A fitted model's guesses (not simulated directly):

ML-r2SCAN+rVV10 run on body-centered cubic Li (110) deposited on face-centered cubic Au (111) (remark: this method failed a lab check) finished: separation work = 2.45 J m-2
ML-r2SCAN+rVV10 run on body-centered cubic Ra (110) deposited on cubic MgAl2O4 (111) (remark: this method failed a lab check) finished: separation work = 2.19 J m-2
ML-r2SCAN+rVV10 run on cubic TiN (100) deposited on orthorhombic Ag2BaSnS4 (001) (remark: this method failed a lab check) finished: separation work = 0.67 J m-2
ML-r2SCAN+rVV10 run on orthorhombic CaTi2O4 (001) deposited on hexagonal NiSb (10-10) (remark: this method failed a lab check) finished: separation work = 1.35 J m-2
ML-r2SCAN+rVV10 run on trigonal Ge2As2Te5 (0001) deposited on tetragonal BaZrN2 (001) (remark: this method failed a lab check) finished: separation work = 0.52 J m-2
ML-r2SCAN+rVV10 run on cubic GaN (111)A deposited on tetragonal Zr3GeO8 (101) (remark: this method failed a lab check) finished: separation work = 2.83 J m-2
ML-r2SCAN+rVV10 run on face-centered cubic Pd (100) deposited on tetragonal Ba3TiS5 (001), fit 2 (remark: this method failed a lab check) finished: separation work = 1.58 J m-2
ML-r2SCAN+rVV10 run on 1T-PtTe2 (0001) deposited on hexagonal TaSi2 (10-10) (remark: this method failed a lab check) finished: separation work = 1.52 J m-2
ML-r2SCAN+rVV10 run on trigonal BaMg2Sb2 (0001) deposited on hexagonal CdS (10-10) (remark: this method failed a lab check) finished: separation work = 0.75 J m-2
ML-r2SCAN+rVV10 run on Fm-3m TbAs(100) on R-3m RbHoO2(10-14) (remark: this method failed a lab check) finished: separation work = 0.80 J m-2
ML-r2SCAN+rVV10 run on tetragonal HgI2 (001) deposited on rhombohedral BaSiF6 (10-10) (remark: this method failed a lab check) finished: separation work = 0.19 J m-2
ML-r2SCAN+rVV10 run on tetragonal TiAl (110) deposited on tetragonal CuGaSe2 (110), fit 2 (remark: this method failed a lab check) finished: separation work = 1.70 J m-2
ML-r2SCAN+rVV10 run on ilmenite-type CaSnO3 (0001) deposited on LaMoO4 (112) (I4_1/a) (remark: this method failed a lab check) finished: separation work = 0.86 J m-2
ML-r2SCAN+rVV10 run on P21/c MoO2(10-1) on Fm-3m SrS(100) (remark: this method failed a lab check) finished: separation work = 0.54 J m-2
ML-r2SCAN+rVV10 run on orthorhombic TaVO5 (100) deposited on hexagonal La10Si8O3 (10-10) (remark: this method failed a lab check) finished: separation work = 1.78 J m-2
ML-r2SCAN+rVV10 run on F-43m SiC(110) on Fd-3m TiW(100) [bcc (100)] (remark: this method failed a lab check) finished: separation work = 4.30 J m-2